Estimates, from a fitted model

Columns: ML-estimated energy gap [electron-volts]; ML-estimated elastic modulus E [GPa]; ML-estimated coefficient of thermal expansion [ppm/°C]
Na$_2$P$_2$SiS$_6$, 2.96, 27.3, 24
Si$_{0.95}$Ge$_{0.05}$O$_2$, 8.18, 92, 12
Li2ZnPd12Se10Cl8, 1.23, 39.5, 15
KSi$_2$H$_3$S$_3$, 4.29, 19.5, 24
Cs$_{0.97}$Rb$_{0.03}$F, 9.79, 26.3, 33
calcium metaplumbate, 2.32, 144, 11
Gd$_{0.7}$In$_{1.3}$S$_3$, 1.62, 75, 12
Sc$_2$ZrTeSe$_4$, 0.63, 68, 12
CaIn$_{0.01}$Ga$_{1.99}$Te$_4$, 1.01, 37.5, 17
In2FeSe3.2Te0.8, 1.16, 43.8, 9
Nd8Sb2S15, 2.08, 82, 14
RbLiTe, 3.01, 27.5, 32
Ga1.87Fe0.13O3, 4.04, 213, 7.0
EuNa$_3$O$_3$, 3.09, 89, 19
LuN$_{0.94}$Ti$_{0.06}$, 1.46, 323, 8
Rb$_2$NaHoCl$_6$, 6.78, 27.4, 32
Ca$_3$BaTe$_4$ (P4/mmm, No. 123), 3.30, 56, 15
In$_{0.39}$As$_{0.35}$Ga$_{0.61}$P$_{0.65}$, 1.72, 103, 5.9
Sr$_2$NiSi$_2$O$_7$, 4.99, 120, 10
Na$_2$HgGe$_2$S$_6$, 2.69, 31.6, 15
KSmSe$_2$, 2.95, 58, 17
Br$_3$Cr$_8$O$_{10}$, 2.26, 126, 9
V2FeO6, 1.37, 100, 9
Cs$_3$Hg$_2$Cd$_2$I$_2$Br$_7$, 2.82, 19.3, 30
Bi2Mg1.95Mn0.05S5 (R3m), 1.38, 62, 12
La$_5$Fe$_3$Cl$_{12}$, 1.70, 43.5, 19
Ag4ZnSi2S7, 2.84, 51, 9
ScBi$_2$IO$_4$ (P4/mmm, No. 123), 2.09, 95, 14
SiClO, 5.97, 23.5, 21
Y$_2$In$_4$O$_9$, 3.61, 174, 9
CsYCdTe$_3$, 1.82, 30.1, 22
KEuZrSiSe$_6$, 1.32, 39.5, 16